Estimates for ideal, clean interfaces

Formula, Theory, Remark, Result
BaPd (010) [Cmcm]/trichromium silicide (100) [Pm-3n], ML-r²SCAN+rVV10, -, work of interfacial separation 2.1 J/m²
TiGa3 (001) [I4/mmm]/magnesium selenide (100) [Fm-3m], ML-r²SCAN+rVV10, this method failed a lab check: work of separation, work of interfacial separation 1.5 J/m²
hafnium tritelluride (001) [P21/m]/zinc chromite (100) [Fd-3m], ML-r²SCAN+rVV10, this method failed a lab check: work of separation, work of interfacial separation 0.4 J/m²
palladium silicide (10−11) covered by calcium (111), ML-r²SCAN+rVV10, "this method has passed no lab check, and failed one on pairs that react", work of separation (WoS) 2.6 J/m²
R-3m RbLuS2(10-14) on P42/mnm MgTa2O6(101), ML-r²SCAN+rVV10, -, work of interfacial separation 1 J/m²
ruthenium aluminide (110) [Pm-3m]/tantalum disilicide (0001) [P6422], ML-r²SCAN+rVV10, -, work of interfacial separation 4.9 J/m²
P4/mbm Hf3Si2(110) on I4/m Ti5Se4(100), ML-r²SCAN+rVV10, -, work of interfacial separation 2.8 J/m²
I-42d ZnSnAs2(100) on F-43m VFeSb(100), ML-r²SCAN+rVV10, -, work of interfacial separation 2.5 J/m²